Machine-learning estimates, not calculations

cubic Sc2O3 in Ia-3, Sc vacancy next to interstitial Na by ML-estimated HSE06 -> fixed-charge binding energy (q = +2) 1.06 eV
bixbyite In2O3, one Mg atom in place of a host In atom immediately neighbouring one P atom in place of a host O atom by ML-estimated HSE06 -> fixed-charge binding energy for Mg_In(-1) + P_O(+3) → Mg_In–P_O(+2) 2.12 eV
cubic InP in F-43m, Ga at a site normally held by In and interstitial Na side by side by surrogate HSE06 -> association energy for Ga_In(0) + Na_i(+1) → Ga_In–Na_i(+1) 0.02 eV
crystalline InGaZnO4, with Ga and Zn ordered in rows, K on Ga's site next to Sn on In's site by ML-HSE06 -> defect-pair binding energy for K_Ga(0) + Sn_In(+1) → K_Ga–Sn_In(+1) 0.27 eV
alpha-quartz SiO2 in P3221, P_Si-Cu_i complex by ML-HSE06 -> binding energy associated with P_Si(+1) + Cu_i(+2) → P_Si–Cu_i(+3) -2.03 eV
cubic BN, complex of an Y atom occupying a B site and an extra, interstitial Ni atom by ML-estimated HSE06 -> binding energy (positive if they attract) (between neutral defects) 0.82 eV
c-Si, Pd_Si substitutional defect paired with an extra C atom between lattice sites at nearest-neighbour distance by estimated HSE06 -> binding energy (positive if they attract) (Fermi level at the conduction band's bottom) 1.58 eV
litharge-type SnO, In_Sn-P_O pair by ML-predicted HSE06 -> energy gain upon In_Sn(-1) + P_O(-1) + 2 h⁺ → In_Sn–P_O(0) 0.49 eV